Surrogate-model predictions

Compound  Symmetry  System  Method  Binding energy (positive if they attract) (between neutral defects) [eV]
4H-SiC  -  beryllium–tin complex (Be$_\text{Si}$–Sn$_\text{C}$)  ML-DFT-HSE06  3.38
monoclinic HfO$_{2}$  -  iron–selenium complex (Fe$_\text{Hf}$–Se$_\text{O}$)  ML-estimated DFT-HSE06  1.89
ZnGaInO$_{4}$  P2/m  aluminum–hafnium complex (Al$_\text{Zn}$–Hf$_\text{In}$), ordered alloy structure  ML-predicted DFT-HSE06  -0.19